Estimates from a network trained on simulations for known or invented materials

Calculations on BiGaO3 in P63cm with ML-r2SCAN meta-GGA yield an ε(0) of 24.6. Calculations on BiCrVTi5 in I4/m with ML-r2SCAN meta-GGA (remark: without LO-TO splitting) yield a highest optical phonon frequency at Γ of 315 cm⁻¹. Calculations on PdAg3F6 in P2_1/c with ML-r²SCAN and HSE06 yield a high-frequency relative permittivity of 3.85. With ML-r²SCAN+rVV10, we obtain for tungsten trioxide (−101) covered by lead(111) (remark: this method failed a lab check) an ideal work of separation of 0.51 J/m². Calculations on the (10-11) surface plane of GaCu3O3 in R-3m with ML-r2SCAN meta-GGA yield a work function of 5.18 eV. Calculations on Bi/Te site exchange in Bi2TeS2 in P2_1 (charge: 0) with ML-r²SCAN+rVV10 yield a swap energy ΔE_swap for two nearby atoms of 1.51 eV. Calculations on a PbZrxTi1−xO3 (x = 0.25)/SrZrxTi1−xO3 (x = 0.25) heterostructure on GdScO3(001) with an ML model of a dielectric-dependent hybrid + SOC (remark: this method failed a lab check) yield a conduction band offset ΔE_c (positive if lower in PbZr0.25Ti0.75O3) of 0.21 eV. With ML-HSE06 + SOC, we obtain for an In0.375Ga0.625As0.1875P0.8125/germanium heterostructure on In0.432Ga0.568As(110) (remark: this method failed a lab check) a valence band offset ΔE_v (positive if lower in Ge) of -0.83 eV. Calculations on a BiGaO3/NaTaxSb1−xO3 (x = 0.5) heterostructure on NaTa0.5Sb0.5O3(001) with an ML model of a dielectric-dependent hybrid + SOC (remark: this method failed a lab check) yield a conduction band offset ΔE_c (positive if lower in BiGaO3) of 0.66 eV. Calculations on a dilute Ba impurity in C in R-3m with ML-r²SCAN+rVV10 yield a heat of solution ΔH_sol from the pure element of 7.61 eV. With ML-r2SCAN meta-GGA, we obtain for TaYC2 in Pnma an estimated bandgap energy of 0.00 eV. Calculations on BiAlO3(11-20)/titanium dioxide (101) [P4_2/mnm], lattice match 2 with ML-r²SCAN+rVV10 (remark: this method failed a lab check) yield an ideal work of separation of 2.27 J/m². With ML-HSE06 on a learned potential's paths, we obtain for Ca migration by the vacancy mechanism in Ca4ErO(BO3)3 in Cm (charge: 2, path: the easiest) a diffusion barrier of 0.90 eV. Calculations on antisite Se on the F sublattice in YSeF in P6_3/mmc (in the growth regime where the defect forms most readily) with ML-r²SCAN with HSE06 band edges (remark: further charges may be stable) yield a defect formation energy E^f for a mid-gap Fermi level of 2.23 eV. With ML-r2SCAN meta-GGA, we obtain for Ba2SeReN5 in Fd-3m a high-frequency relative permittivity of 5.61. Calculations on MoGaF7 in P2_1 with ML-r²SCAN+U yield an estimated bandgap energy of 2.02 eV. With ML-HSE06 + SOC, we obtain for In0.25Ga0.75As/Al0.375Ga0.625As0.8125P0.125Sb0.0625 on InP(001) (remark: this method failed a lab check) a valence band offset ΔE_v (positive if lower in Al0.375Ga0.625As0.8125P0.125Sb0.0625) of 0.07 eV. Calculations on Bi2H4S in R-3m with ML-r2SCAN meta-GGA yield an electron band mass of 0.30 m₀. Calculations on Zn2CdTe3 in Cmc2_1 with ML-HSE06 hybrid DFT yield an estimated bandgap energy of 2.06 eV. Calculations on AlLa12SbN7 in Cmcm with ML-r²SCAN, from the Fermi surface yield a directionally averaged Drude plasma energy of 2.02 eV. Calculations on PtCoSe4 in I4/m with ML-r²SCAN+rVV10 yield a modulus of elasticity in shear of 27.8 GPa. With ML-r²SCAN+rVV10, we obtain for amorphous NbO0.208N1.528 (remark: a learned potential made the glass) a formation energy E_f of -1.40 eV per atom. Calculations on MnC4O5Cl in I4mm with ML-r²SCAN+rVV10 yield a modulus of elasticity in shear of 6.7 GPa. Calculations on a F interstitial defect in CdAg4Ge2S7 in Cc with an ML model of the study of a defect (r²SCAN, against HSE06's band edges) (remark: further charges may be stable) yield an energy of formation of the defect with the Fermi energy at the gap centre, in the growth limit that favours it of 0.75 eV. Calculations on MoN-terminated molybdenum mononitride (11−20) covered by CuPd(110) with ML-r²SCAN+rVV10 (remark: this method failed a lab check) yield an ideal work of separation of 3.19 J/m². Calculations on AgY2KTe4 in Cmcm with ML-HSE06 hybrid DFT yield a high-frequency relative permittivity of 7.17. With ML-r2SCAN meta-GGA, we obtain for amorphous (Ta2O5)0.342(GeO2)0.282(HfO2)0.201(BaO)0.174 (remark: a learned potential made the glass) a static dielectric constant ε_0 of 14.8. Calculations on S3(BO3)4 in I-43d with ML-HSE06 hybrid DFT yield an estimated bandgap energy of 6.80 eV. Calculations on a film of ErAu on gallium nitride (10-10) with ML-r²SCAN with HSE06 band edges (remark: this method failed a lab check; 4f levels left out) yield a Schottky barrier height for electrons of 0.76 eV. With ML-r2SCAN meta-GGA, we obtain for AlV8Nb3 in P3m1 a modulus of elasticity in shear of 40.1 GPa. Calculations on FeNb4As4S11 in Pm with ML-r²SCAN+rVV10, quasi-harmonic to first order yield a direction-averaged linear expansion coefficient α_L(300 K) computed with the r2SCAN functional of 9.2 ×10⁻⁶ K⁻¹. Calculations on the (001) surface plane of Hg2Li4O3 in C2/m with ML-r2SCAN meta-GGA yield a specific surface energy of 0.32 J/m².